These calculated values have been blurred a little, so none is exact

1. baddeleyite-type HfO2, W–Ca complex (WHf–CaHf): approximate DFT-HSE06 (remark: the host may rearrange around Ca_Hf(0)) binding energy E_b for neutral pair from neutral constituents (positive = bound) 4.91 eV
2. alpha-Al2O3 (R-3c, rhombohedral), Ga–Cl complex (GaAl–ClO): approximate DFT-HSE06 binding energy E_b for neutral pair from neutral constituents (positive = bound) 0.97 eV
3. wurtzite GaN, P–Li complex (PN–LiGa): approximate DFT-HSE06 (remark: Li_Ga–P_N(+4) can rearrange into a lower defect; Li_Ga–P_N(+4) has rearranged away from the named sites; Li_Ga–P_N(+2) can rearrange into a lower defect; Li_Ga–P_N can rearrange into a lower defect) charge-state transition level (4+/2+) referenced to the VBM -0.1 eV
4. 3C-SiC, S_i diffusion, neutral: approximate DFT-r2SCAN (remark: r2SCAN's barrier changed by +0.32 eV from the smaller supercell to the larger, so it may not be converged in the cell's size) energy barrier for three-dimensional migration 1.29 eV
5. Si (Fd-3m), O migration by the vacancy mechanism, diamond-cubic, on Si's site, paired with a vacancy of Si, charge -1, unpaired electrons: 1: approximate DFT-r2SCAN (remark: The program warned of excitonic_instability at the lowest form or on the highest hop, so an electronic state may not be the lowest; In HSE06 the form with 3 unpaired electrons is 0.09 eV lower, and its own barrier is 2.28 eV) energy barrier for three-dimensional migration 1.87 eV